{"compound": "Bi(0001) on Bi2O3(−101) (bismite structure)", "method": "ML-r²SCAN+rVV10 with HSE06 band edges", "n-type Schottky barrier height [eV]": 1.67}
{"compound": "ZnAl2O4(001)/Bi(0001) interface", "method": "ML-r²SCAN+rVV10 with HSE06 band edges", "n-type Schottky barrier height [eV]": 2.68}
{"compound": "Hf-terminated SrHfO3(101)/RuAl(110) interface", "method": "ML-r²SCAN+rVV10 with HSE06 band edges", "n-type Schottky barrier height [eV]": 2.67}
{"compound": "SrO-terminated SrTiO3(001)/Al(001) interface", "method": "ML-r²SCAN+rVV10 with HSE06 band edges", "n-type Schottky barrier height [eV]": 0.09}
{"compound": "LaGaO3(010)/V(110) interface", "method": "ML-r²SCAN+rVV10 with HSE06 band edges", "n-type Schottky barrier height [eV]": 1.82}
{"compound": "K-terminated KMgF3(001)/CuAu(101) interface", "method": "ML-r²SCAN+rVV10 with HSE06 band edges", "n-type Schottky barrier height [eV]": 5.84}
{"compound": "ZnO(11−20)/Sn(100) interface", "method": "ML-r²SCAN+rVV10 with HSE06 band edges", "n-type Schottky barrier height [eV]": -0.14}
{"compound": "Bi2O3(−101)/Pt(001) interface", "method": "ML-r²SCAN+rVV10 with HSE06 band edges", "n-type Schottky barrier height [eV]": 1.93}
{"compound": "LaAlO3(10−10)/Bi(0001) interface", "method": "ML-r²SCAN+rVV10 with HSE06 band edges", "n-type Schottky barrier height [eV]": 2.05}
{"compound": "Sr-terminated SrSnO3(010)/Pb(001) interface", "method": "ML-r²SCAN+rVV10 with HSE06 band edges", "n-type Schottky barrier height [eV]": 0.60}
{"compound": "NaTaO3(001)/Ag(001) interface", "method": "ML-r²SCAN+rVV10 with HSE06 band edges", "n-type Schottky barrier height [eV]": 0.21}
{"compound": "KBr(110)/CuZn(110) interface", "method": "ML-r²SCAN+rVV10 with HSE06 band edges", "n-type Schottky barrier height [eV]": 2.64}
{"compound": "Pb(001) on NaTaO3(120) (orthorhombic perovskite structure)", "method": "ML-r²SCAN+rVV10 with HSE06 band edges", "n-type Schottky barrier height [eV]": -0.06}
{"compound": "WO3(010)/Cu3Au(111) interface", "method": "ML-r²SCAN+rVV10 with HSE06 band edges", "n-type Schottky barrier height [eV]": 0.04}
{"compound": "Pb-terminated PbTiO3(100)/Y(0001) interface", "method": "ML-r²SCAN+rVV10 with HSE06 band edges", "n-type Schottky barrier height [eV]": 0.53}
{"compound": "Ti(0001) on SrO-ended SrTiO3(001) (cubic perovskite structure)", "method": "ML-r²SCAN+rVV10 with HSE06 band edges", "n-type Schottky barrier height [eV]": 0.01}
{"compound": "AgMg(110) on Al2O3(100) (β-gallia structure)", "method": "ML-r²SCAN+rVV10 with HSE06 band edges", "n-type Schottky barrier height [eV]": 1.91}
{"compound": "BaO(001)/Pb(001) interface", "method": "ML-r²SCAN+rVV10 with HSE06 band edges", "n-type Schottky barrier height [eV]": 1.45}
{"compound": "zinc blende-structured BN(110)/K(110) interface", "method": "ML-r²SCAN+rVV10 with HSE06 band edges", "n-type Schottky barrier height [eV]": 1.11}
{"compound": "SnO2(100)/Ga(010) interface", "method": "ML-r²SCAN+rVV10 with HSE06 band edges", "n-type Schottky barrier height [eV]": -0.55}
{"compound": "α-cristobalite-structured SiO2(001)/NiAl(110) interface", "method": "ML-r²SCAN+rVV10 with HSE06 band edges", "n-type Schottky barrier height [eV]": 3.21}
{"compound": "NaTaO3(010)/CuAu(101) interface", "method": "ML-r²SCAN+rVV10 with HSE06 band edges", "n-type Schottky barrier height [eV]": 0.88}
{"compound": "AgMg(110) on Li3PO4(010) (lithiophosphate structure)", "method": "ML-r²SCAN+rVV10 with HSE06 band edges", "n-type Schottky barrier height [eV]": 3.51}
{"compound": "KBr(001)/Ir(001) interface", "method": "ML-r²SCAN+rVV10 with HSE06 band edges", "n-type Schottky barrier height [eV]": 2.58}
{"compound": "La2SiO5(−101)/Ga(010) interface", "method": "ML-r²SCAN+rVV10 with HSE06 band edges", "n-type Schottky barrier height [eV]": 2.64}
{"compound": "W(110) on Pb-ended PbTiO3(100) (tetragonal perovskite structure)", "method": "ML-r²SCAN+rVV10 with HSE06 band edges", "n-type Schottky barrier height [eV]": 0.67}
{"compound": "ZnF2(100)/Ti(0001) interface", "method": "ML-r²SCAN+rVV10 with HSE06 band edges", "n-type Schottky barrier height [eV]": 1.07}
{"compound": "CeO2(111)/NiAl(110) interface", "method": "ML-r²SCAN+rVV10 with HSE06 band edges", "n-type Schottky barrier height [eV]": 0.73}
{"compound": "YAlO3(001)/Ru(0001) interface", "method": "ML-r²SCAN+rVV10 with HSE06 band edges", "n-type Schottky barrier height [eV]": 3.54}
{"compound": "Ir(111) on AlPO4(10−12) (berlinite structure)", "method": "ML-r²SCAN+rVV10 with HSE06 band edges", "n-type Schottky barrier height [eV]": 3.35}
{"compound": "Si2N2O(110)/Al(111) interface", "method": "ML-r²SCAN+rVV10 with HSE06 band edges", "n-type Schottky barrier height [eV]": 3.76}
{"compound": "Sr-terminated SrHfO3(101)/NiAl(110) interface", "method": "ML-r²SCAN+rVV10 with HSE06 band edges", "n-type Schottky barrier height [eV]": 1.92}